GaAsSb (56.25% Sb)/ZnTe interface, (001) orientation, at the in-plane lattice constant of MgSe
functional: ML-HSE06+SOC
remark: this method failed a lab check
ΔE_c (ZnTe relative to GaAs0.4375Sb0.5625): 0.82 eV

Zn0.0625Cd0.0625Mg0.875S/GaAs interface, (110) orientation, at the in-plane lattice constant of GaAs
functional: ML-HSE06+SOC
remark: this method failed a lab check
ΔE_c (GaAs relative to Zn0.0625Cd0.0625Mg0.875S): -0.38 eV

ZnSe/Si0.9375Sn0.0625 on Si(001)
functional: ML-HSE06+SOC
remark: this method failed a lab check
ΔE_c (Si0.9375Sn0.0625 relative to ZnSe): -0.29 eV

GaAs/GaAsP (50% P) interface, (001) orientation, at the in-plane lattice constant of InAs
functional: ML-HSE06+SOC
remark: this method failed a lab check
ΔE_c (GaAs0.5P0.5 relative to GaAs): 0.21 eV

Al0.875Ga0.125As0.625P0.375/AlAs interface, (001) orientation, at the in-plane lattice constant of GaAs
functional: ML-HSE06+SOC
remark: this method failed a lab check
ΔE_c (AlAs relative to Al0.875Ga0.125As0.625P0.375): 0.11 eV

SiGe (68.75% Ge)/Ge interface, (110) orientation, at the in-plane lattice constant of Si0.75Ge0.25
functional: ML-HSE06+SOC
remark: this method failed a lab check
ΔE_c (Ge relative to Si0.3125Ge0.6875): 0.03 eV

Ge/HgMgS (37.5% Hg) interface, (001) orientation, at the in-plane lattice constant of InP
functional: ML-HSE06+SOC
remark: this method failed a lab check
ΔE_c (Hg0.375Mg0.625S relative to Ge): 0.05 eV

GaAsSb (75% Sb)/AlPSb (75% Sb) interface, (110) orientation, at the in-plane lattice constant of InP
functional: ML-HSE06+SOC
remark: this method failed a lab check
ΔE_c (AlP0.25Sb0.75 relative to GaAs0.25Sb0.75): -0.01 eV

InGaAs (6.25% In)/Al0.5Ga0.5As0.6875P0.3125 interface, (001) orientation, at the in-plane lattice constant of In0.4375Ga0.5625P
functional: ML-HSE06+SOC
remark: this method failed a lab check
ΔE_c (Al0.5Ga0.5As0.6875P0.3125 relative to In0.0625Ga0.9375As): 0.28 eV

Hg0.5Zn0.5Se0.5Te0.5/In0.1875Al0.8125As0.375Sb0.625 interface, (110) orientation, at the in-plane lattice constant of GaSb
functional: ML-HSE06+SOC
remark: this method failed a lab check
ΔE_c (In0.1875Al0.8125As0.375Sb0.625 relative to Hg0.5Zn0.5Se0.5Te0.5): 1.07 eV

InAlAs (87.5% In)/In0.1875Al0.8125As0.5625Sb0.4375 interface, (001) orientation, at the in-plane lattice constant of In0.3125Ga0.6875As
functional: ML-HSE06+SOC
remark: this method failed a lab check
ΔE_c (In0.1875Al0.8125As0.5625Sb0.4375 relative to In0.875Al0.125As): 0.81 eV

CdZnO (12.5% Cd)/InGaN (18.75% In) interface, (10−10) orientation, at the in-plane lattice constant of ZnO
functional: ML-HSE06+SOC
remark: this method failed a lab check
ΔE_c (In0.1875Ga0.8125N relative to Cd0.125Zn0.875O): 0.12 eV